| Crystal | Symmetry | Method | Result |
|---|---|---|---|
| RbLi2AcI6 | #146 | ML-r2SCAN+rVV10 | hole effective mass along the c axis 3.7 mₑ |
| Bi2Te2S | #160 | ML-r2SCAN+rVV10 and r2SCAN | maximum TSM electromechanical coupling k² 2.8 % |